Properties predicted by machine learning for materials that may not exist.

With ML-r²SCAN, we obtain for amorphous Si0.61Y0.2Sc0.14Ti0.05O1.83 (remark: a learned potential made the glass) an energy of formation per atom of -3.21 eV per atom.
With ML-r2SCAN+D3, we obtain for amorphous Ge0.17As0.29Te0.36Se0.18 (remark: a learned potential made the glass) an energy of formation per atom of 0.04 eV per atom.
With ML-r2SCAN+D3, we obtain for amorphous Ga0.09Ge0.08S0.83 (remark: a learned potential made the glass) an energy of formation per atom of -0.14 eV per atom.
With ML-r²SCAN, we obtain for amorphous La44Ge34Ti22 oxynitride with 30% N (remark: a learned potential made the glass) an energy of formation per atom of -2.45 eV per atom.
Calculations on amorphous Al0.44Ta0.29Si0.27O1.925 with ML-r²SCAN (remark: a learned potential made the glass) yield an energy of formation per atom of -2.99 eV per atom.
Calculations on amorphous La0.5Si0.45Mg0.05O1.7 with ML-r²SCAN (remark: a learned potential made the glass) yield an energy of formation per atom of -3.38 eV per atom.
With ML-r²SCAN, we obtain for amorphous S70Al25Sr5 oxynitride with 11% N (remark: a learned potential made the glass) an energy of formation per atom of -2.26 eV per atom.
Calculations on amorphous Sc72Ge28 oxide with ML-r²SCAN (remark: a learned potential made the glass) yield an energy of formation per atom of -3.11 eV per atom.
Calculations on amorphous silicon tantalum aluminum yttrium oxynitride (Ta/(Si+Ta+Al+Y) = 0.39, Al/(Si+Ta+Al+Y) = 0.14, Y/(Si+Ta+Al+Y) = 0.06, N/(N+O) = 0.17) with ML-r²SCAN (remark: a learned potential made the glass) yield an energy of formation per atom of -2.63 eV per atom.
Calculations on amorphous lanthanum silicon tantalum oxynitride (Si/(La+Si+Ta) = 0.27, Ta/(La+Si+Ta) = 0.05, N/(N+O) = 0.14) with ML-r²SCAN (remark: a learned potential made the glass) yield an energy of formation per atom of -3.16 eV per atom.
Calculations on amorphous Si0.63La0.19Sc0.18O1.815 with ML-r²SCAN (remark: a learned potential made the glass) yield an energy of formation per atom of -3.21 eV per atom.
Calculations on amorphous Ga0.64Al0.19Ta0.17O1.67 with ML-r²SCAN (remark: a learned potential made the glass) yield an energy of formation per atom of -2.56 eV per atom.
With ML-r²SCAN, we obtain for amorphous Ga59Ti41 oxide (remark: a learned potential made the glass) an energy of formation per atom of -2.56 eV per atom.
Calculations on amorphous Si0.25As0.21S0.54 with ML-r2SCAN+D3 (remark: a learned potential made the glass) yield an energy of formation per atom of -0.42 eV per atom.
With ML-r2SCAN+D3, we obtain for amorphous Ge31Si16Te37Se16 (remark: a learned potential made the glass) an energy of formation per atom of -0.01 eV per atom.
Calculations on amorphous Y59Ga20Ta21 oxide with ML-r²SCAN (remark: a learned potential made the glass) yield an energy of formation per atom of -3.26 eV per atom.
Calculations on amorphous Sc0.06Ge0.28Sb0.11Se0.55 with ML-r2SCAN+D3 (remark: a learned potential made the glass) yield an energy of formation per atom of -0.25 eV per atom.
Calculations on amorphous Ga0.16Si0.16Se0.37S0.31 with ML-r2SCAN+D3 (remark: a learned potential made the glass) yield an energy of formation per atom of -0.48 eV per atom.
With ML-r²SCAN, we obtain for amorphous aluminum silicon strontium oxynitride (Si/(Al+Si+Sr) = 0.41, Sr/(Al+Si+Sr) = 0.11, N/(N+O) = 0.18) (remark: a learned potential made the glass) an energy of formation per atom of -2.70 eV per atom.
Calculations on amorphous Ga0.89Sr0.11O1.45 with ML-r²SCAN (remark: a learned potential made the glass) yield an energy of formation per atom of -2.33 eV per atom.
With ML-r²SCAN, we obtain for amorphous silicon calcium oxynitride (Ca/(Si+Ca) = 0.32, N/(N+O) = 0.24) (remark: a learned potential made the glass) an energy of formation per atom of -2.59 eV per atom.
Calculations on amorphous Ge0.36Te0.31Se0.06S0.27 with ML-r2SCAN+D3 (remark: a learned potential made the glass) yield an energy of formation per atom of -0.10 eV per atom.
With ML-r2SCAN+D3, we obtain for amorphous Ge0.15As0.11Te0.44Se0.3 (remark: a learned potential made the glass) an energy of formation per atom of 0.01 eV per atom.
With ML-r2SCAN+D3, we obtain for amorphous Si0.07Sb0.16Te0.77 (remark: a learned potential made the glass) an energy of formation per atom of 0.05 eV per atom.
With ML-r²SCAN, we obtain for amorphous strontium silicon oxynitride (Si/(Sr+Si) = 0.31, N/(N+O) = 0.27) (remark: a learned potential made the glass) an energy of formation per atom of -2.48 eV per atom.
With ML-r²SCAN, we obtain for amorphous Sb88Ti12 oxynitride with 40% N (remark: a learned potential made the glass) an energy of formation per atom of -1.18 eV per atom.
With ML-r2SCAN+D3, we obtain for amorphous Ge37Ga11Te44Se8 (remark: a learned potential made the glass) an energy of formation per atom of -0.05 eV per atom.
With ML-r2SCAN+D3, we obtain for amorphous Ga0.11Ge0.25Se0.56S0.08 (remark: a learned potential made the glass) an energy of formation per atom of -0.30 eV per atom.
With ML-r2SCAN+D3, we obtain for amorphous Ga0.22Al0.09As0.29Se0.05S0.35 (remark: a learned potential made the glass) an energy of formation per atom of -0.52 eV per atom.
With ML-r²SCAN, we obtain for amorphous Al47Y29Si24 oxide (remark: a learned potential made the glass) an energy of formation per atom of -3.29 eV per atom.
Calculations on amorphous silicon scandium oxynitride (Sc/(Si+Sc) = 0.28, N/(N+O) = 0.11) with ML-r²SCAN (remark: a learned potential made the glass) yield an energy of formation per atom of -2.87 eV per atom.
Calculations on amorphous La52Y48 oxide with ML-r²SCAN (remark: a learned potential made the glass) yield an energy of formation per atom of -3.38 eV per atom.